Surrogate-model predictions

## Mo₂C(101) on top of Ti₃AlC(110)
surrogate r2SCAN+rVV10 results
work of separation: 5.42 J/m^2

## LiI(110) on top of CuInSe₂(110)
surrogate r2SCAN+rVV10 results
work of separation: 0.56 J/m^2

## I4/mmm SrGa4(103) on Pnma AlO2H(100)
surrogate r2SCAN+rVV10 results
remark: this method failed a lab check: work of separation
work of separation: 0.37 J/m^2

## HoRh(110) on top of Ba₃P₂O₈(0001)
surrogate r2SCAN+rVV10 results
remark: this method failed a lab check: work of separation
work of separation: 0.88 J/m^2

## hexagonal YSi₂(101̄1) on top of Cd(101̄0)
surrogate r2SCAN+rVV10 results
work of separation: 1.19 J/m^2

## Nb₂AlC(0001) on top of BaSrTi₂O₆(100) [perovskite (110)]
surrogate r2SCAN+rVV10 results
remark: this method failed a lab check: work of separation
work of separation: 2.28 J/m^2

## Ti(0001) on PdSi(011) (MnP structure)
surrogate r2SCAN+rVV10 results
remark: this method has passed no lab check, and failed one on pairs that react
work of separation: 3.96 J/m^2

## Mo₃Te₄(101̄1) on top of Si₂N₂O(110)
surrogate r2SCAN+rVV10 results
remark: this method failed a lab check: work of separation
work of separation: 1.06 J/m^2

## I4/mmm Pt2Si(100) on I4/mmm WSi2(001)
surrogate r2SCAN+rVV10 results
work of separation: 3.06 J/m^2

## Pm-3m TbMg(100) on Fm-3m Mg2Ge(110)
surrogate r2SCAN+rVV10 results
remark: this method failed a lab check: work of separation
work of separation: 1.88 J/m^2

## CuAl(112̄) on top of RbTbS₂(101̄4)
surrogate r2SCAN+rVV10 results
remark: this method failed a lab check: work of separation
work of separation: 0.91 J/m^2

## Ba₂Nb₅O₉(001) on top of NdCd(100)
surrogate r2SCAN+rVV10 results
work of separation: 1.93 J/m^2

## Th(100) on top of Ca₃V₂O₈(112̄)
surrogate r2SCAN+rVV10 results
remark: this method failed a lab check: work of separation
work of separation: 1.78 J/m^2

## YSi(111) on top of NiSi₂(111)
surrogate r2SCAN+rVV10 results
work of separation: 2.15 J/m^2

## CoAl(110)/Sc₂Si₂O₇(110) (thortveitite structure) interface
surrogate r2SCAN+rVV10 results
remark: this method failed a lab check: a work of adhesion's change between two substrates
work of separation: 0.81 J/m^2

## LaSb(100) on top of IrSi(101)
surrogate r2SCAN+rVV10 results
work of separation: 1.71 J/m^2

## hexagonal NbN(101̄0) on top of ScNiSb(110)
surrogate r2SCAN+rVV10 results
remark: this method failed a lab check: work of separation
work of separation: 1.91 J/m^2

## BaMoO₃(100) on top of CaTe(100)
surrogate r2SCAN+rVV10 results
remark: this method failed a lab check: work of separation
work of separation: 0.89 J/m^2

## rhombohedral GeTe(112̄0) on top of InAs(110)
surrogate r2SCAN+rVV10 results
work of separation: 0.8 J/m^2

## Nb₃Pt(111) on top of Co₂Al₉(101)
surrogate r2SCAN+rVV10 results
work of separation: 4.29 J/m^2

## ZrRh₃(110) on top of cubic La₂O₃(110)
surrogate r2SCAN+rVV10 results
remark: this method failed a lab check: work of separation
work of separation: 2.27 J/m^2

## AuSn₄(110) on top of ZrC(100)
surrogate r2SCAN+rVV10 results
work of separation: 1.71 J/m^2

## P63/mmc Zr2InN(0001) on Pnma Sb2Se3(100)
surrogate r2SCAN+rVV10 results
remark: this method failed a lab check: work of separation
work of separation: 3.02 J/m^2

## CuTe(001) on top of Si(111)
surrogate r2SCAN+rVV10 results
remark: this method failed a lab check: work of separation
work of separation: 1.03 J/m^2